Neural-network predictions (not first-principles results)

When C32F22As2N4O2 [P4/mmm] is calculated with ML-r2SCAN + SOC, the spin-splitting coefficient αVB is 0.000 eV Å.
We ran ML-r2SCAN + SOC on monoclinic CuSnBr3 [No. 12] and found that its spin-splitting coefficient αVB is 0.000 eV Å.
We ran ML-r2SCAN + SOC on orthorhombic C10H8CdBr2N2 [No. 50] and found that its spin-splitting coefficient αVB is 0.000 eV Å.
We ran ML-r2SCAN + SOC on trigonal Ca3Bi2 [No. 164] and found that its spin-splitting coefficient αVB is 0.000 eV Å.